Mg<sub>14</sub>Se<sub>5</sub>S<sub>9</sub> (Ama2), (010) facet by ML-DFT-r2SCAN → γ<sub>surf</sub> 0.57 J/m2
SmMgGe (P6<sub>3</sub>/mmc), (10-12) facet by ML-DFT-r2SCAN → work function 3.58 eV
Sc<sub>4</sub>As<sub>6</sub>Pd<sub>42</sub>Au<sub>5</sub> (R-3m) by ML-DFT-r2SCAN → bulk modulus 165 GPa
Mn3Y2Zn (C2/m) by ML-DFT-r2SCAN → formation energy -0.12 eV atom⁻¹
LiAsBr6 (R-3), Br vacancy by ML-r2SCAN with HSE06 band edges (remark: further charges may be stable) → E(+/0) - E<sub>VBM</sub> 1.10 eV
amorphous AlSiMgO<sub>x</sub> (Al:Si:Mg = 55:30:15) by ML-DFT-r2SCAN (remark: a learned potential made the glass) → per-atom formation energy -3.03 eV atom⁻¹
Al4C2SeS (P3m1) by ML-DFT-r2SCAN → bulk modulus 74 GPa
TiH2 on Si(111), with segregated Au by ML-r2SCAN with HSE06 band edges (remark: this method failed a lab check) → n-type Schottky barrier 0.42 eV